A fitted model's guesses for possibly hypothetical materials (not first-principles results).

ML-r2SCAN+U and HSE06 gives TiNb3O9 (space group Cc, #9) a maximum longitudinal piezoelectric modulus e of 1.00 C m⁻².
ML-r2SCAN+rVV10 and r2SCAN gives Ru2SeSF2 (space group P21, #4) a maximum longitudinal piezoelectric modulus e of 0.34 C m⁻².
ML-r2SCAN and HSE06 predicts that Nd3ZnAuS7 (space group P63, #173) has a maximum longitudinal piezoelectric modulus e of 1.07 C m⁻².
ML-r2SCAN+U and HSE06 predicts that Ca3FeTaO7 (space group I4mm, #107) has a maximum longitudinal piezoelectric modulus e of 2.44 C m⁻².
ML-DFT-r2SCAN predicts that BaInP (space group P-6m2, #187) has a maximum longitudinal piezoelectric modulus e of 0.25 C m⁻².
ML-DFT-r2SCAN gives Zn2Al2Se5 (space group P21, #4) a maximum longitudinal piezoelectric modulus e of 0.12 C m⁻².
ML-DFT-r2SCAN gives Zn2SnSiP4 (space group I-4) a maximum longitudinal piezoelectric modulus e of 0.05 C m⁻².
ML-r2SCAN and HSE06 predicts that Nd3MnInS7 (space group P63, #173) has a maximum longitudinal piezoelectric modulus e of 1.40 C m⁻².